* Cr(110)–B-terminated Mo2B(001) interface: ML-r²SCAN+rVV10 (remark: this method failed a lab check) reversible work per unit area to separate the interface into two free surfaces 4.82 J m⁻²
* AuCu3/AlN(0001) stack: ML-r²SCAN areal energy density of the interface 1.95 J m⁻²